Surrogate-model predictions

1. low quartz (SiO2), nearest-neighbor pair of B in place of one Si atom and As at an O site: surrogate HSE06 (remark: shallow levels aren't counted) ε(-1/-2) measured down from the conduction band edge 1.98 eV
2. cubic In2O3, complex of Ti substituting for In and W substituting for In: estimated HSE06 pair binding energy (Ti_In(+1) + W_In(+3) + e⁻ → Ti_In–W_In(+3)) -0.51 eV
3. β-Si3N4 in P63/m, As_N-V_N complex: ML-predicted HSE06 complex binding energy for total charge -2 1.59 eV
4. polar orthorhombic HfO2, C atom occupying a Hf site paired with Si at a Hf site: ML-estimated HSE06 (remark: shallow levels aren't counted) ε(-2/-4) above the valence band maximum 4.99 eV
5. wurtzite gallium nitride, Ge substituting for Ga adjacent to an interstitial vanadium atom: surrogate HSE06 complex binding energy (Fermi energy at mid-gap, isolated defects minus complex) -0.91 eV
6. zinc-blende ZnTe, extra K atom between lattice sites directly beside a single Be interstitial: ML-HSE06 pair binding energy (Be_i(0) + K_i(+1) → Be_i–K_i(+1)) 0.26 eV
7. diamond cubic Si in Fd-3m, N on Si's site next to Sc on Si's site: ML-HSE06 (remark: shallow levels aren't counted) ε(0/-1) referenced to the valence band edge 1.03 eV
8. hexagonal La2O3 in P-3m1, Si on La's site next to interstitial vanadium (V, which isn't a vacancy): estimated HSE06 (remark: shallow levels aren't counted) transition level ε(+4/+3) measured from the VBM 2.86 eV